{"compound": "Sc4NiRh2Zn", "space_group": "R-3m", "system": "(02-21) facet", "method": "ML-RPBE", "adsorption energy of O by RPBE [eV]": -2.25}
{"compound": "V8C2N", "space_group": "C2/m", "system": "(20-1) facet", "method": "an ML model of the study of adsorption in HSE06 (starting from r2SCAN's structures)", "adsorption energy of H by HSE06 [eV]": -1.25}
{"compound": "Ga2AlB3", "space_group": "P63/mmc", "system": "(10-11) facet", "method": "ML-RPBE", "adsorption energy of H by RPBE [eV]": -0.21}
{"compound": "Mg3Os2P2", "space_group": "I4mm", "system": "(112) facet", "method": "ML-RPBE", "adsorption energy of O by RPBE [eV]": -1.09}
{"compound": "Ni7SnAs2", "space_group": "I4/mmm", "system": "(110) surface", "method": "ML-r2SCAN meta-GGA", "adsorption energy of H by r2SCAN [eV]": -0.75}
{"compound": "CaO", "space_group": "Fm-3m", "system": "(110) surface", "method": "ML-RPBE", "adsorption energy of H by RPBE [eV]": 0.57}
{"compound": "RbHPd3Au7", "space_group": "Pbam", "system": "(100) facet", "method": "ML-r2SCAN meta-GGA", "adsorption energy of H by r2SCAN [eV]": -0.36}
{"compound": "Pd13Si2", "space_group": "P-1", "system": "(11-2) facet", "method": "ML-r2SCAN meta-GGA", "adsorption energy of N by r2SCAN [eV]": 0.34}
{"compound": "RbCuUTe3", "space_group": "Cmcm", "system": "(011) facet", "method": "an ML model of the study of adsorption in HSE06 (starting from r2SCAN+rVV10's structures)", "adsorption energy of S by HSE06 [eV]": -0.46}
{"compound": "ZrSiO4", "space_group": "I41/a", "system": "(121) facet", "method": "an ML model of the study of adsorption in HSE06+D4 (starting from r2SCAN's structures)", "adsorption energy of H2O by HSE06+D4 [eV]": -1.42}
{"compound": "IrAgSn", "space_group": "C2/m", "system": "(001) facet", "method": "ML-RPBE", "adsorption energy of CO by RPBE [eV]": -0.38}
{"compound": "MnFe3Ge2", "space_group": "Cmc21", "system": "(130) facet", "method": "ML-RPBE", "adsorption energy of H by RPBE [eV]": -0.62}
{"compound": "Ta2V3Si4", "space_group": "P21/c", "system": "(100) facet", "method": "ML-r2SCAN meta-GGA", "adsorption energy of H by r2SCAN [eV]": -0.65}
{"compound": "Zn4Cu7AgSn4Se16", "space_group": "Pmn21", "system": "(010) facet", "method": "an ML model of the study of adsorption in HSE06+D4 (starting from r2SCAN+rVV10's structures)", "adsorption energy of CO by HSE06+D4 [eV]": -0.55}
{"compound": "Ag2MnSnTe3S", "space_group": "Cm", "system": "(010) facet", "method": "ML-RPBE", "adsorption energy of OH by RPBE [eV]": 0.46}
{"compound": "Mn3CrO8", "space_group": "Immm", "system": "(001) facet", "method": "ML-RPBE", "adsorption energy of Cl by RPBE [eV]": 0.67}
{"compound": "Ba9Ge5", "space_group": "P63/m", "system": "(0001) surface", "method": "ML-RPBE", "adsorption energy of C by RPBE [eV]": 3.19}
{"compound": "GaHf3N4", "space_group": "Pm-3m", "system": "(211) facet", "method": "ML-r2SCAN meta-GGA", "adsorption energy of CO by r2SCAN [eV]": -1.38}
{"compound": "La2MgPtO6", "space_group": "R-3", "system": "(10-14) facet", "method": "an ML model of the study of adsorption in HSE06+D4 (starting from r2SCAN's structures)", "adsorption energy of CO by HSE06+D4 [eV]": -1.82}
{"compound": "TaCrB3", "space_group": "Cmcm", "system": "(130) facet", "method": "ML-r2SCAN meta-GGA", "adsorption energy of F by r2SCAN [eV]": -1.47}
{"compound": "TmMg2Sn", "space_group": "P4/mmm", "system": "(102) facet", "method": "ML-RPBE", "adsorption energy of S by RPBE [eV]": -2.55}
{"compound": "Sr2SiAl3", "space_group": "Cm", "system": "(001) surface", "method": "an ML model of the study of adsorption in HSE06 (starting from r2SCAN's structures)", "adsorption energy of H by HSE06 [eV]": -0.59}
{"compound": "Ce2ThGe3Te3", "space_group": "Cmmm", "system": "(021) facet", "method": "ML-RPBE", "adsorption energy of O by RPBE [eV]": -1.34}
{"compound": "Ca2AgAu2", "space_group": "Immm", "system": "(011) facet", "method": "ML-RPBE", "adsorption energy of OOH by RPBE [eV]": 1.88}
{"compound": "Pr2Pd2Ag", "space_group": "P4/mbm", "system": "(110) facet", "method": "ML-r2SCAN meta-GGA", "adsorption energy of OH by r2SCAN [eV]": -1.98}
{"compound": "Sc4Pt3Sn", "space_group": "P4/mmm", "system": "(001) facet", "method": "ML-RPBE", "adsorption energy of CO by RPBE [eV]": -1.61}
{"compound": "LaTi4C", "space_group": "P6/mmm", "system": "(0001) surface", "method": "ML-RPBE", "adsorption energy of S by RPBE [eV]": -3.46}
{"compound": "ordered Ta0.5Nb0.5Ni3", "space_group": "Pmm2", "system": "(001) facet", "method": "ML-RPBE", "adsorption energy of O by RPBE [eV]": -0.72}
{"compound": "Ba3Y2O6", "space_group": "I4/mmm", "system": "(114) facet", "method": "an ML model of the study of adsorption in HSE06 (starting from r2SCAN's structures)", "adsorption energy of CO by HSE06 [eV]": -0.95}
{"compound": "Pd3Ag2Si", "space_group": "Pnma", "system": "(031) facet", "method": "ML-RPBE", "adsorption energy of H by RPBE [eV]": -0.19}
{"compound": "CuAsO3", "space_group": "C2/m", "system": "(20-1) facet", "method": "ML-r2SCAN meta-GGA", "adsorption energy of NH3 by r2SCAN [eV]": -1.04}
{"compound": "Zn2Fe6CN7", "space_group": "P63/m", "system": "(21-31) facet", "method": "ML-RPBE", "adsorption energy of CH3 by RPBE [eV]": 0.30}